Estimates for ideal, clean interfaces

MoGe₂(001)/TiRu(110) junction by surrogate r2SCAN+rVV10 -> work of separation 3.83 J/m²